37.4TiO2–17Al2O3–28.1HfO2–17.5SiO2 glass (mol%) / ML-r²SCAN (remark: a learned potential made the glass) / static dielectric constant: 14.3
amorphous Si77Ge20Al3 oxynitride with 31% N / ML-r²SCAN (remark: a learned potential made the glass) / static dielectric constant: 5.80
Sb28As23Ge28Ag21 glass / ML-r²SCAN (remark: a learned potential made the glass) / static dielectric constant: 30.8
Zr0.85La0.15O1.65N0.183 glass / ML-r²SCAN (remark: a learned potential made the glass) / static dielectric constant: 25.3
amorphous Zr71Fe17Ga12 oxide / ML-r²SCAN (remark: a learned potential made the glass) / static dielectric constant: 21.4
37.7Bi2O3–46.2ZrO2–16.2La2O3 glass (mol%) / ML-r²SCAN (remark: a learned potential made the glass) / static dielectric constant: 24.3
amorphous Zn70In17Hf8Sn5 oxide / ML-r²SCAN (remark: a learned potential made the glass) / static dielectric constant: 14.6
57.5In2O3–29.9SnO2–12.6MgO glass (mol%) / ML-r²SCAN (remark: a learned potential made the glass) / static dielectric constant: 15.6
amorphous Ga38Zn35In27 oxide / ML-r²SCAN (remark: a learned potential made the glass) / static dielectric constant: 13.3
80.4SnO2–8.7Nb2O5–10.9WO3 glass (mol%) / ML-r²SCAN (remark: a learned potential made the glass) / static dielectric constant: 15.4
71.7SiO2–15.6Al2O3–12.7ZnO glass (mol%) / ML-r²SCAN (remark: a learned potential made the glass) / static dielectric constant: 5.33
amorphous Ga40Si34Sn26 oxide / ML-r²SCAN (remark: a learned potential made the glass) / static dielectric constant: 8.9